Machine-learning estimates, not calculations

With ML-estimated r2SCAN+rVV10, we obtain for Pnma PtGe(001) on Pm-3m KMgF3(100) (remark: this method failed a lab check: work of separation) an ideal work of separation of 0.36 J/m2.
With ML-estimated r2SCAN+rVV10, we obtain for a SrNbO3 (101)/ErAs (100) junction an ideal work of separation of 2.16 J/m2.
With ML-estimated r2SCAN+rVV10, we obtain for a Pt2Si (100)/PtAs2 (100) junction (remark: this method failed a lab check: work of separation) an ideal work of separation of 2.19 J/m2.
With ML-estimated r2SCAN+rVV10, we obtain for a ScTaO4 (110)/cubic LaAlO3 (110) junction an ideal work of separation of 2.37 J/m2.